Machine-learning estimates, not calculations

According to surrogate r2SCAN+rVV10, zirconia(111) [Fm-3m]/cesium oxide (0001) [R-3m] has an ideal work of separation (W_sep) of 0.41 J m-2.
At the surrogate r2SCAN+rVV10 level, K2PtS2(001) [Immm]/silver pertechnetate (001) [I41/a] shows an ideal work of separation (W_sep) of 0.45 J m-2.
At the surrogate r2SCAN+rVV10 level, ditantalum nitride (11-2-1) [P-31m]/dititanium oxide (01-11) [P-3m1] shows an ideal work of separation (W_sep) of 4.33 J m-2.
At the surrogate r2SCAN+rVV10 level, aluminum fluoride (11-20) [R-3c]/Sr3SiO(100) [Pnma] shows an ideal work of separation (W_sep) of 0.8 J m-2.